Machine-learning estimates, not calculations

With ML-predicted r2SCAN+rVV10, we obtain for Hf3Al3C5(0001) on PaIr3(100) a work per unit area to separate the interface into two free surfaces of 4.63 J/m2.
Calculations on MgPd(111) on Pt(110) with ML-predicted r2SCAN+rVV10 yield a work per unit area to separate the interface into two free surfaces of 4.19 J/m2.
With ML-predicted r2SCAN+rVV10, we obtain for Ga2AsP(112) [zincblende (110)] on ZnAs(010) a work per unit area to separate the interface into two free surfaces of 1.2 J/m2.
With ML-predicted r2SCAN+rVV10, we obtain for TaB2(10-12) on CaBr2(010) (remark: this method failed a lab check: work of separation) a work per unit area to separate the interface into two free surfaces of 0.78 J/m2.